Learned estimates of DFT results for possibly hypothetical materials:

When Ta2MoTe6 in C2/m, #12 is calculated with ML-r2SCAN+rVV10, the real part of the dielectric constant at a wavelength of 633 nm is 11.
When ScAl3Ni4 in P4/mmm, #123 is calculated with ML-r²SCAN, the real part of the dielectric constant at a wavelength of 633 nm is 2.
We ran ML-r²SCAN on BaGa6Ni9AsPt15 in Cmcm, #63 and found that its real part of the dielectric constant at a wavelength of 633 nm is -3.
We ran ML-r²SCAN on Cr3Mn in P4/mmm, #123 and found that its real part of the dielectric constant at a wavelength of 633 nm is 9.
When Pd6Cu5Sb in Immm, #71 is calculated with ML-r²SCAN, the real part of the dielectric constant at a wavelength of 633 nm is -9.
We ran ML-r²SCAN on Ba4TiAlZnGaCu12 in R-3m, #166 and found that its real part of the dielectric constant at a wavelength of 633 nm is -7.
We ran ML-r²SCAN on Zr6AuIn in Pm-3 and found that its real part of the dielectric constant at a wavelength of 633 nm is -15.
When Sc3Pt2Sn3 in Cmcm, #63 is calculated with ML-r²SCAN, the real part of the dielectric constant at a wavelength of 633 nm is 4.
When Hf4PtAl in I422, #97 is calculated with ML-r²SCAN, the real part of the dielectric constant at a wavelength of 633 nm is -7.
We ran ML-r²SCAN on RaRhCu in Imma, #74 and found that its real part of the dielectric constant at a wavelength of 633 nm is 2.
We ran ML-r²SCAN on CaAg4As2 in R-3m and found that its real part of the dielectric constant at a wavelength of 633 nm is 16.
We ran ML-r²SCAN on Ni5Mg2Ga in I4/mmm, #139 and found that its real part of the dielectric constant at a wavelength of 633 nm is -10.